These calculated values have been blurred a little, so none is exact

rutile GeO2, vacancy–N complex (V_O–N_O) / approximate HSE06 / charge-state transition level (+/-) referenced to the VBM: 2.53 eV